# Properties predicted by machine learning (not first-principles results)

ML-DFT (r2SCAN) run on a-SiO2/a-HfO2 interface with Ta–W oxide interlayer (cation ratio 50:50, total cation dose 3.6×10¹⁴ cm⁻²) (remark: a learned potential made the glass; this method failed a lab check; the HfO2 is largely crystalline) finished: Vth shift = -0.231 V
ML-DFT (r2SCAN) run on solid solution of oxygen in palladium at a temperature of 550 K finished: grain boundary segregation free energy = -0.57 eV
ML-DFT (r2SCAN) run on Ga2Ag2TeS3O16 (Pccm, no. 49) finished: hole effective mass mh* = 12.4 m_e
ML-HSE06 with spin–orbit coupling run on GaAs0.75Sb0.25/In0.5Al0.5As interface, (001) orientation, at the in-plane lattice constant of In0.125Ga0.875As (remark: this method failed a lab check) finished: barrier height for electrons going from GaAs0.75Sb0.25 to In0.5Al0.5As = 0.12 eV
ML-DFT (r2SCAN) run on MgZrFeCu3 (P-3m1, no. 164), (10-10) face finished: surface energy γ = 1.65 J m⁻²
ML-evGW0 run on C14H17N3 (P-1, no. 2) finished: predicted VBM–CBM gap = 5.19 eV
ML-DFT (r2SCAN) run on BaMn2N3 (Cmcm, no. 63) finished: predicted VBM–CBM gap = 0.00 eV
ML-r2SCAN+U run on Mg2Bi3Se3O17 (P-3m1, no. 164) finished: bulk elastic modulus = 88 GPa
ML-r2SCAN+U run on MnTiVS4 (Cm, no. 8) (remark: without LO-TO splitting) finished: maximum zone-center phonon frequency (no LO-TO splitting) = 375 1/cm
ML-r2SCAN+rVV10 with HSE06 band edges run on ordered In0.5Ga0.5P (I-42d, no. 122), P_Ga defect (remark: further charges may be stable) finished: (+1/0) thermodynamic transition level above the valence band edge = 1.15 eV
ML-DFT (r2SCAN) run on CsV2Se4 (Pmm2, no. 25) finished: bulk elastic modulus = 24.1 GPa
ML-DD-RSH-CAM run on LiC2O2 (C2/m, no. 12), Cl_O defect (remark: further charges may be stable) finished: (+1/0) thermodynamic transition level above the valence band edge = 2.76 eV